1. LiSi2N3 (Cmc21), P_Si defect, in the growth that favours it most: ML-r²SCAN with HSE06 band edges (remark: further charges may be stable) defect formation energy E^f for a mid-gap Fermi level 0.86 eV
2. RaMgO2 (P21): ML-DFT-r2SCAN formation energy from the elements -2.71 eV/atom
3. AuAlTe2 (P42/m), (100) surface, from the bulk band edges: ML-DFT-HSE06 ionization potential 5.90 eV
4. Ba3Sn2O7 (Cmc21): ML-r²SCANh (remark: without LO-TO splitting) top zone-centre optical mode 701 1/cm
5. CaC2O4 (calcium ethanedioate) (Pmna), F_O defect: ML-r²SCAN with HSE06 band edges (remark: further charges may be stable) (+1/0) thermodynamic transition level above the valence band edge 2.76 eV
6. InAs3O9 (Cc), at 300 K: ML-DFT-r2SCAN isotopically pure κ_ph 1.55 W/(m K)
7. a-HfSiO4 with a NiRu overlayer: ML-DFT-r2SCAN (remark: a learned potential made the glass; this method failed a lab check) effective work function 4.60 eV
8. VZn3 on top of β-Ga2O3 (001): ML-DFT-r2SCAN interfacial energy σ 1.24 J m-2